Output of a DFT surrogate for materials that may not exist:

Task: estimate the ML-r2SCAN + SOC result for La₁₄MoO₂₄ [#87].
Answer: r2SCAN+SOC band gap 2.63 eV

Q: What does ML-r2SCAN shifted to the HSE06 gap give for CsF₆KSn [#149]?
A: The predicted absorption onset energy minus bandgap is 0.386 eV.

Q: What does ML-r²SCAN give for CGeInTa [#186]?
A: The cohesion energy is 5.59 eV atom⁻¹.

Task: estimate the ML-r2SCAN+U result for CaGeMn₄O₈ [#141].
Answer: magnetization 0.144 T